Output of a DFT surrogate for real and hypothetical materials (not calculations)

[ML-r²SCAN+rVV10 with HSE06 band edges] tetragonal K2PtCl4(100)/orthorhombic Bi2TeO6(010) heterointerface: valence band discontinuity ΔEv (positive if higher in K2PtCl4) = 1.2 eV
[ML-r²SCAN+rVV10 with HSE06 band edges] cubic La2Hf2O7(110)/orthorhombic InS(100) heterointerface: valence band discontinuity ΔEv (positive if higher in La2Hf2O7) = -0.4 eV